non-crystalline Ga5Ge10S85 | ML-hybrid DFT (HSE06) (remark: a learned potential made the glass) | estimated electronic band gap ignoring tail states 2.87 eV
YIn3Te6(10-1) surface [P21/m] | ML-r²SCAN+rVV10 | ionisation energy 5.05 eV
NbCr2 on AlSb(001) | ML-DFT (r2SCAN) | interface energy 0.88 J m⁻²
Y2PdAl(110) surface [F-43m] | ML-DFT (r2SCAN) | specific surface energy 1.04 J m⁻²
Ni2Ge on GaN(10-10) | ML-DFT (r2SCAN) | interface energy 1.70 J m⁻²
non-crystalline As20Ga23Se51Si6 | ML-r²SCAN+rVV10 (remark: a learned potential made the glass) | Young's modulus (Y) 28.6 GPa
Ca2PaN3 [Immm], T/K = 300 | ML-DFT (r2SCAN) | isotopically pure κph 9.2 W/m-K
Ta3Tl9B2O24 [P-1] | ML-DFT (r2SCAN) | estimated band gap 0.74 eV
AlP0.6875As0.3125/Ge0.71875Si0.28125 heterojunction, coherently strained to (110)-oriented Ge | ML-HSE06 + spin-orbit coupling (remark: this method failed a lab check) | valence band discontinuity ΔEv (positive if higher in AlAs0.3125P0.6875) -1.24 eV
Ge in Ni at 700 K | ML-DFT (r2SCAN) | free energy change per solute atom on segregation from the bulk to grain boundaries -0.37 eV
Ag2ZnGa2S5 [Pca21], at 300 K | ML-DFT (r2SCAN) | isotopically pure κph 1.29 W/m-K
La2IrP [Cmcm], neutral iridium vacancy (V_Ir), Ir-rich chemical potentials | ML-DFT (r2SCAN) | formation energy E_f 1.18 eV
tetragonal BaTiO3(110) on BaO2(001) | ML-r²SCAN+rVV10 with HSE06 band edges | valence band discontinuity ΔEv (positive if higher in BaTiO3) -0.84 eV
Ag2CaSiSe4 [I-42m] | ML-r²SCAN+rVV10 (remark: without LO-TO splitting) | highest optical phonon frequency at Γ 407 1/cm
HfZn2Al6 [P4/mmm] | ML-DFT (r2SCAN) | E_form -0.11 eV atom⁻¹
amorphous Zr29Ti25B24Si22 oxide | ML-r²SCAN with HSE06's shift (remark: a learned potential made the glass; this method failed a lab check) | estimated optical band gap (Tauc) 4.48 eV